# Neural-network predictions for known or invented materials (not first-principles results)

Crystal, Symmetry, Case, Functional, Remark, Result
GaLuO3 (10-10), No. 194, -, ML-r²SCAN, -, ionisation energy 5.8 eV
P6_3/mmc BaAgP(10-10) contacted by P4/mcc TaTe4(100), -, -, ML-r²SCAN+rVV10 with HSE06 band edges, this method failed a lab check, electron Schottky barrier 0.8 eV
R-3m CdCl2(0001) contacted by Fm-3m Co(100), -, -, ML-r²SCAN+rVV10 with HSE06 band edges, this method failed a lab check, electron Schottky barrier 0.2 eV
Sr3Ca9Co8O24, Pmc21, -, ML-r²SCAN, without LO-TO splitting, top zone-centre optical mode 709 cm-1
Cmcm Ta2B3(010) covered by I4/mmm In(110), -, -, ML-r²SCAN+rVV10, this method failed a lab check, ideal work of separation (W_sep) 2.9 J/m²
YPd12Sn3, P4/mmm, -, ML-r²SCAN, -, estimated energy band gap 0.0 eV
"W5Si3 on Si(110), with segregated Pt", -, -, ML-r²SCAN with HSE06 band edges, this method failed a lab check, electron Schottky barrier 0.7 eV
Sc2GeSe4, No. 12, temperature: 300, ML-r²SCAN, -, r2SCAN-BTE orientationally averaged lattice thermal conductivity at 300 K in the isotopically pure limit 1.3 W m-1 K-1